Machine-learned estimates follow: all values approximate what the named method would give, and none is a calculation or measurement. Some random noise has been added.

The predicted cumulative binding energy for a vacancy with two Se and two C on neighbouring lattice sites in α-germanium (remark: all defects neutral), using ML-HSE06, is 5.40 eV.
Property: binding energy (positive if they attract) (between neutral defects); system: the (Co_i + Au_La) complex in hexagonal La2O3 (P-3m1); ML-HSE06 value: about 4.98 eV.
The ML-HSE06 functional places the binding energy (positive if they attract) (between neutral defects) for the palladium-aluminum pair (Pd(Ti)–Alᵢ) in rutile (TiO₂) at 3.3 eV.
Evaluating the work of adhesion (energy per area to part the interface into relaxed surfaces, leaving the impurity where the energy is lower) for the Al(111)/rutile-type MgF2(110) boundary decorated with 11.4 atoms of N per square nanometre (remark: not checked against measurements) with ML-r2SCAN gives 0.90 J/m2.
We report the ML-r2SCAN relaxed interfacial work of separation for CuAu(101) bonded to Co2Si-type Ni2Si(210) with 7.3e14 atoms/cm² of Cl in between (remark: not checked against measurements) as about 0.3 J/m2.
This section concerns an interface between Hf5Ge3 and Si(110) containing In on the Si sublattice (remark: an idealized interface), whose dopant segregation energy (positive if the dopant prefers the semiconductor interior to every interface site) in ML-r2SCAN is about -1.4 eV.
System: the Bi(0001)-on-B-terminated aluminium diboride-type HfB2(0001) interface carrying H impurities at 1.1e15 cm⁻² (remark: this method has passed no lab check, and failed one on pairs that react); functional: ML-r2SCAN+rVV10; interfacial work of separation: 0.5 J/m2.
Within ML-HSE06, the binding energy E_b (neutral pair from neutral constituents, > 0 is attractive) for the Coᵢ-Hᵢ complex in wurtzite beryllia comes to 1.2 eV.
Using ML-r2SCAN, we find that the dopant segregation energy (best interface site relative to the semiconductor interior, negative if the interface is preferred) for the Zn-on-Si substitution at the interface of SiGe(100) with an overlayer of Y3Si5 (AlB2 type with ordered vacancies) (remark: an idealized interface) is -1.51 eV.
